A fitted model's guesses (not first-principles results):

With ML-r2SCAN+rVV10, we obtain for LiNH2SO3 (Fddd, #70) a mean κ_lat at 300 K with no phonon–isotope scattering (r2SCAN phonon BTE) of 2.5 W/m-K.
With ML-r2SCAN+rVV10, we obtain for Sr3Y2P4 (C2/c) (temperature: 300) a mean κ_lat at 300 K with no phonon–isotope scattering (r2SCAN phonon BTE) of 1.9 W/m-K.
Calculations on Mg4TeSe2S4 (P2/m, #10) (temperature: 300) with ML-r2SCAN+rVV10 yield a mean κ_lat at 300 K with no phonon–isotope scattering (r2SCAN phonon BTE) of 3 W/m-K.
With ML-DFT (r2SCAN), we obtain for Ba4Ca6GeTeO15 (P2_1, #4) (temperature: 300 K) an isotope-pure lattice thermal conductivity (LTC) of 1.3 W/m-K.
With ML-DFT (r2SCAN), we obtain for MgMnTi3O8 (Pmn2_1, #31) (temperature: 300) a mean κ_lat at 300 K with no phonon–isotope scattering (r2SCAN phonon BTE) of 6 W/m-K.
Calculations on KLiBe2As2 (P-3m1, #164) (temperature: 300) with ML-DFT (r2SCAN) yield a mean κ_lat at 300 K with no phonon–isotope scattering (r2SCAN phonon BTE) of 10 W/m-K.
Calculations on Ba5Fe14Pb14S4O36 (P-1, #2) (temperature: 300 K) with ML-DFT (r2SCAN) yield an isotope-pure lattice thermal conductivity (LTC) of 0.9 W/m-K.
Calculations on HgCd3Te4 (P-43m, #215) (temperature: 300 K) with ML-DFT (r2SCAN) yield an isotope-pure lattice thermal conductivity (LTC) of 1.4 W/m-K.
With ML-r2SCAN+rVV10, we obtain for Tl8CdP2PbS12 (I-42m, #121) (temperature: 300 K) an isotope-pure lattice thermal conductivity (LTC) of 0.29 W/m-K.
With ML-DFT (r2SCAN), we obtain for SrB2O4 (Fd-3m, #227) (temperature: 300 K) an isotope-pure lattice thermal conductivity (LTC) of 4 W/m-K.
Calculations on In4SnSe8 (R3m, #160) with ML-r2SCAN+rVV10 yield a mean κ_lat at 300 K with no phonon–isotope scattering (r2SCAN phonon BTE) of 1.7 W/m-K.
With ML-r2SCAN+rVV10, we obtain for FrLiCdPo2 (I-4m2, #119) (temperature: 300) a mean κ_lat at 300 K with no phonon–isotope scattering (r2SCAN phonon BTE) of 0.8 W/m-K.